Machine-learning estimates, not calculations

| compound | method | remark | result |
|---|---|---|---|
| I41/amd Sn(100) on Cmcm SrSn(001) | surrogate r2SCAN+rVV10 | - | work of interfacial separation 1.05 J/m^2 |
| Pd(001) on Ga2O3(11−20) (corundum structure) | surrogate r2SCAN+rVV10 | this method failed a lab check: a work of adhesion's change between two substrates | work of separation (WoS) 1.36 J/m^2 |
| YIr2 (100) deposited on tantalum hemicarbide (0001) | surrogate r2SCAN+rVV10 | - | work of interfacial separation 5 J/m^2 |
| CaTi2O4 (010) deposited on erbium (0001) | surrogate r2SCAN+rVV10 | - | work of interfacial separation 3.11 J/m^2 |
| NdPt2 (111) deposited on dihafnium silicide (001) | surrogate r2SCAN+rVV10 | - | work of interfacial separation 3.69 J/m^2 |
| Pm-3m SmRh(111) on Fm-3m Be2C(111) | surrogate r2SCAN+rVV10 | this method failed a lab check: work of separation | work of interfacial separation 2.19 J/m^2 |
| YPt3 (110) deposited on platinum diselenide (0001) | surrogate r2SCAN+rVV10 | - | work of interfacial separation 1.8 J/m^2 |
| Imm2 Cu2GeTe3(010) on Fdd2 Ag2O3(010) | surrogate r2SCAN+rVV10 | this method failed a lab check: work of separation | work of interfacial separation 3.12 J/m^2 |
| Cmm2 V2MoO8(010) on R-3m CaCN2(01-12) | surrogate r2SCAN+rVV10 | - | work of interfacial separation 1.14 J/m^2 |
| Pm-3m KZnF3(110) on F-43m GaAs(110) | surrogate r2SCAN+rVV10 | - | work of interfacial separation 0.83 J/m^2 |
| dimolybdenum boride (211) deposited on calcium selenide (100) | surrogate r2SCAN+rVV10 | this method failed a lab check: work of separation | work of interfacial separation 1.43 J/m^2 |
| iridium (100) deposited on hexagonal cobalt (10-10) | surrogate r2SCAN+rVV10 | - | work of interfacial separation 4.81 J/m^2 |
| cubic germanium telluride (110) deposited on SrMg2Bi2 (0001) | surrogate r2SCAN+rVV10 | - | work of interfacial separation 0.59 J/m^2 |
| Ir3Ge7 (110) deposited on TbHg (110) | surrogate r2SCAN+rVV10 | - | work of interfacial separation 2.61 J/m^2 |
| Pd3Te2 (110) deposited on Ti2AlN (0001) | surrogate r2SCAN+rVV10 | - | work of interfacial separation 4.04 J/m^2 |
| tantalum digermanide (0001) deposited on SrAu2O4 (110) | surrogate r2SCAN+rVV10 | this method failed a lab check: work of separation | work of interfacial separation 3.36 J/m^2 |
| PtSb (10-10) deposited on SrCuAs (0001) | surrogate r2SCAN+rVV10 | this method failed a lab check: work of separation | work of interfacial separation 1.09 J/m^2 |
| iridium (111) deposited on gold(I) iodide (001) | surrogate r2SCAN+rVV10 | this method failed a lab check: work of separation | work of interfacial separation 0.68 J/m^2 |
| MgO2H2 (0001) deposited on SrCaSn (100) | surrogate r2SCAN+rVV10 | - | work of interfacial separation 0.89 J/m^2 |
| β-W (110) deposited on Nb3Se4 (10-10) | surrogate r2SCAN+rVV10 | - | work of interfacial separation 2.76 J/m^2 |
| R-3m NaHoS2(10-14) on Pm-3m BaSnO3(110) | surrogate r2SCAN+rVV10 | - | work of interfacial separation 0.9 J/m^2 |
| Gd2BiO2 (101) deposited on Ti2AlC (0001) | surrogate r2SCAN+rVV10 | - | work of interfacial separation 2.95 J/m^2 |
| I41/a SrMoO4(112) on P21/m Zn3Mo2O9(001) | surrogate r2SCAN+rVV10 | - | work of interfacial separation 0.98 J/m^2 |
| silver (111) deposited on GST (0001) | surrogate r2SCAN+rVV10 | this method failed a lab check: work of separation | work of interfacial separation 0.81 J/m^2 |
| germanium difluoride (011) deposited on aluminum antimonide (110) | surrogate r2SCAN+rVV10 | - | work of interfacial separation 0.42 J/m^2 |
| Pt2Te3 (0001) deposited on RuGa2 (001) | surrogate r2SCAN+rVV10 | this method failed a lab check: work of separation | work of interfacial separation 1.17 J/m^2 |
| lithium cobalt oxide (0001) deposited on sodium iodide (100) | surrogate r2SCAN+rVV10 | - | work of interfacial separation 0.35 J/m^2 |
| Cu3Au (111)/calcium titanate (100) (orthorhombic perovskite type) interface | surrogate r2SCAN+rVV10 | this method failed a lab check: a work of adhesion's change between two substrates | work of separation (WoS) 0.83 J/m^2 |
| gallium antimonide (110) deposited on Cu2HgSiTe4 (110) | surrogate r2SCAN+rVV10 | - | work of interfacial separation 0.71 J/m^2 |
| scandium digermanide (010) deposited on LaGa2 (10-12) | surrogate r2SCAN+rVV10 | - | work of interfacial separation 2.22 J/m^2 |
| Pa-3 PdAs2(111) on Pnma PdGe(101) | surrogate r2SCAN+rVV10 | - | work of interfacial separation 2.13 J/m^2 |
| lithium nitride (10-10) deposited on YNiSb (110) | surrogate r2SCAN+rVV10 | - | work of interfacial separation 1.31 J/m^2 |